# Surrogate-model predictions for possibly hypothetical materials (not simulated directly)

TaP(001) (I4_1md) on top of BaSiO3(001) (P2_12_12_1) was studied in ML-r²SCAN+rVV10, where its minimum distance across the interface d_min equals 2.08 Å.
Within ML-r²SCAN, Ti2RhAl5 in P-31m, No. 162 is found to have a figure of merit ρλ along the optimal transport axis of 14.6 ×10⁻¹⁶ Ω m².
CaGe(BO3)2 in R-3c, No. 167 was studied in ML-r²SCAN with spin–orbit coupling, where its conduction-band spin splitting equals 0.0 meV.
BaPtIrO6 in P312 was studied in ML-r²SCAN and HSE06, where its largest effective transverse piezoelectric coefficient of a clamped film equals 0.351 C/m2.
Within ML-r²SCAN, Y3WO6(AlO3) in P6_3, No. 173 (at T = 300 K) is found to have a lattice thermal conductivity (k_L) of 2.61 W/(m·K).
Within ML-r²SCAN, Al2CoRuSb2 in Ibam, No. 72 is found to have a longitudinal sound velocity of 5.17 km s⁻¹.
F-43m CdSe(110) on Pn-3m Cu2O(110), fit 2 was studied in ML-r²SCAN+rVV10, where its interface dipole potential equals 0.45 eV.
Sr8As5Br in I-4 was studied in ML-r²SCAN+rVV10, where its Poisson's ratio equals 0.239.
Within ML-r²SCAN+rVV10, CrPS4 in P-1 is found to have a largest magnetic moment from the spin density integrated over an atomic sphere of 2.77 μ_B.
Na6Ge3W6O19 in P-1, No. 2 was studied in ML-r²SCAN, where its cohesive energy E_c equals 5.58 eV/atom.
Within ML-r²SCAN+U shifted to the HSE06 gap, MgFeV(MnO4)2F2 in P1 is found to have a zero-frequency electronic birefringence Δn(0) of 0.203.
InCoSiGa in P6_3mc, No. 186 was studied in ML-r²SCAN (remark: probably metallic, and in good metals electrons carry most of the heat), where its minimum lattice contribution to the thermal conductivity equals 0.91 W/(m·K).
Within ML-r²SCAN, Y4SnCSb in Cmcm is found to have an imaginary part of the relative permittivity at 633 nm of 12.5.
Ba7CTi2O2 in I4/mmm, No. 139 was studied in ML-r²SCAN, where its density equals 4.59 g/cm³.
Ca2Y6Sb3C2N2 in C2, No. 5 was studied in ML-r²SCAN, where its cohesive energy E_c equals 5.25 eV/atom.
Within ML-r²SCAN, MgN2 in Pna2_1, No. 33 (at T = 300 K) is found to have a phonon frequency at which cumulative κ_lat reaches 50% of the total of 99 cm⁻¹.
Y8NiSn2 in C2/m, No. 12 was studied in ML-r²SCAN, where its elastic tensor component C33 equals 84 GPa.
Within ML-r²SCAN, TiNi5P in P4/mmm, No. 123 is found to have a bulk modulus of 207 GPa.
Within ML-r²SCAN, Ca2CdAsP in Cmc2_1, No. 36 is found to have a predicted V(dE_g/dV) of -1.46 eV.
Within ML-r²SCAN+rVV10 shifted to the HSE06 gap, BaSrMgSbAs in Cmc2_1, No. 36 is found to have an E_onset (direct absorption, α = 1/μm) of 1.63 eV.
NaClF2 in P63/mmc was studied in ML-r²SCAN shifted to the HSE06 gap, where its Abbe number V_d equals 43.7.
CuV2O5 in Cmcm, No. 63 was studied in ML-HSE06, where its sub-bandgap reflectance equals 0.162.
Within ML-r²SCAN, Nb2FeNi3 in P6_3/mmc, No. 194 (remark: probably metallic, and in good metals electrons carry most of the heat) is found to have a minimum lattice contribution to the thermal conductivity of 1.25 W/(m·K).
VNi12Si3 in P4/mmm, No. 123 was studied in ML-r²SCAN, where its elastic tensor component C13 equals 182 GPa.